Predictions of a model fitted to DFT for materials that may not exist (not calculations)

When P42/mnm MgF2(100) on I4/mmm PbF4(001) is calculated with ML-r2SCAN+rVV10 with HSE06 band edges, the valence band offset (MgF$_2$ relative to PbF$_4$) is 0.3 eV.
When Nb$_2$O$_5$(100) (C2/c)/VSe$_4$(11$\bar{1}$) (C2/c) is calculated with ML-r2SCAN+rVV10 with HSE06 band edges, the valence band offset (Nb$_2$O$_5$ relative to VSe$_4$) is -3.0 eV.
We ran ML-r2SCAN+rVV10 with HSE06 band edges on La$_3$TaO$_7$(100) (Cmcm)/KNdTe$_2$(0001) (R$\bar{3}$m), coincidence cell 3 (remark: 4f levels left out) and found that its valence band offset (La$_3$TaO$_7$ relative to KNdTe$_2$) is -1.6 eV.
When P4mm BaTiO3(100) on Pnma CaZrO3(100) is calculated with ML-r2SCAN+rVV10 with HSE06 band edges, the valence band offset (BaTiO$_3$ relative to CaZrO$_3$) is 0.5 eV.
When I-42d AgGaSe2(101) on I-42m Cu2CdSiTe4(110) is calculated with ML-r2SCAN+rVV10 with HSE06 band edges, the valence band offset (AgGaSe$_2$ relative to Cu$_2$CdSiTe$_4$) is -0.5 eV.
We ran ML-r2SCAN+rVV10 with HSE06 band edges on RbDyO$_2$(10$\bar{1}$4) (R$\bar{3}$m)/SiC$_2$N$_4$(110) (Pn$\bar{3}$m) (remark: 4f levels left out) and found that its valence band offset (RbDyO$_2$ relative to SiC$_2$N$_4$) is 1.4 eV.
We ran ML-r2SCAN+rVV10 with HSE06 band edges on TiPtSn(110) (F$\bar{4}$3m)/SrSe(100) (Fm$\bar{3}$m) and found that its valence band offset (TiPtSn relative to SrSe) is 1.8 eV.
When CaS(100) (Fm$\bar{3}$m)/ZrS$_2$(0001) (P$\bar{3}$m1) is calculated with ML-r2SCAN+rVV10 with HSE06 band edges, the valence band offset (CaS relative to ZrS$_2$) is 1.0 eV.
When SrMg$_2$As$_2$(10$\bar{1}$1) (P$\bar{3}$m1)/CaCd$_2$Sb$_2$(0001) (P$\bar{3}$m1) is calculated with ML-r2SCAN+rVV10 with HSE06 band edges, the valence band offset (SrMg$_2$As$_2$ relative to CaCd$_2$Sb$_2$) is -0.8 eV.
We ran ML-r2SCAN+rVV10 with HSE06 band edges on Pm-3m KMgF3(100) on I-4 ZnAl2Se4(001), fit 2 and found that its valence band offset (KMgF$_3$ relative to ZnAl$_2$Se$_4$) is -4.5 eV.
When KLaS$_2$(10$\bar{1}$4) (R$\bar{3}$m)/Si(110) (Fd$\bar{3}$m) is calculated with ML-r2SCAN+rVV10 with HSE06 band edges, the valence band offset (KLaS$_2$ relative to Si) is -2.0 eV.
We ran ML-r2SCAN+rVV10 with HSE06 band edges on ZnGeO$_3$(0001) (R$\bar{3}$)/Bi$_2$Sn$_2$O$_7$(110) (Fd$\bar{3}$m) and found that its valence band offset (ZnGeO$_3$ relative to Bi$_2$Sn$_2$O$_7$) is -0.3 eV.
We ran ML-r2SCAN+rVV10 with HSE06 band edges on P-3m1 CaO2H2(0001) on F-43m InSb(110) and found that its valence band offset (CaO$_2$H$_2$ relative to InSb) is -1.7 eV.
When P42/mnm TiO2(100) on Pnma LaScO3(001), fit 2 is calculated with ML-r2SCAN+rVV10 with HSE06 band edges, the valence band offset (TiO$_2$ relative to LaScO$_3$) is 0.5 eV.
When ScAlCO(01$\bar{1}$2) (R$\bar{3}$m)/SrZrO$_3$(100) (Pm$\bar{3}$m) is calculated with ML-r2SCAN+rVV10 with HSE06 band edges, the valence band offset (ScAlCO relative to SrZrO$_3$) is 3.5 eV.
When F-43m AlSb(110) on Fd-3m Ge(110), fit 2 is calculated with ML-r2SCAN+rVV10 with HSE06 band edges, the valence band offset (AlSb relative to Ge) is -0.7 eV.